Values estimated by a neural network for materials that may not exist (not first-principles results):

Crystal & Space group & Case & Functional & Remark & Result \\
\hline
tetragonal ScCoNbIr$_{2}$ & I$\bar{4}$m2 & - & ML-r2SCAN meta-GGA & - & elastic stiffness C66 103.0 GPa \\
rhombohedral YCr(AlO$_{3}$)$_{2}$ & R$\bar{3}$ & - & ML-r2SCAN+U & - & mean vibrational frequency 430 cm^-1 \\
tetragonal Ba$_{3}$Pu$_{2}$O$_{5}$Te$_{2}$ & I4/mmm & - & ML-r2SCAN meta-GGA & - & splitting between the top valence band and the next same-spin band 0.007 eV \\
cubic AlMnAgAu & F$\bar{4}$3m & - & ML-r2SCAN meta-GGA & - & DOS at the Fermi level 0.304 per eV per atom \\
Ti4TeSeS2 & P2/m & - & ML-r2SCAN meta-GGA & - & intensity reflection coefficient at 450 nm 40.6 % \\
orthorhombic Ba$_{2}$Bi$_{2}$O$_{7}$ & Imma & Li$_{\mathrm{Ba}}$ & ML-DD-RSH-CAM & further charges may be stable & E$_{CBM}$ - E(+1/0) 1.01 eV \\
NiPt3Si4 & R3 & - & ML-r2SCAN meta-GGA & - & Ranganathan–Ostoja-Starzewski anisotropy index 0.36 \\
tetragonal Cs$_{2}$Pb(NO$_{3}$)$_{2}$Cl$_{2}$ & I4$_{1}$/amd & - & ML-r2SCAN meta-GGA & - & intensity of the strongest IR band 2878 km/mol \\
triclinic Ca$_{2}$Ta$_{6}$C$_{7}$ & P$\bar{1}$ & - & ML-r2SCAN meta-GGA & - & solar absorptivity of the opaque material 48.7 % \\
hexagonal SnGe$_{2}$Se$_{2}$S & P6$_{4}$22 & - & ML-r2SCAN meta-GGA & - & cell volume per atom 26.4 Å3/atom \\
trigonal Ca$_{8}$La$_{7}$YCo$_{8}$ & P3m1 & - & ML-r2SCAN meta-GGA & - & wavelength at the reflectance minimum 528 nm \\
orthorhombic LiMgIrO$_{4}$ & Imma & - & ML-r2SCAN meta-GGA & - & energy separation between the two lowest conduction bands 0.03 eV \\